1. monoclinic Cs2UO2F4 (C2/m): ML-r²SCAN mean electron mass 48 electron masses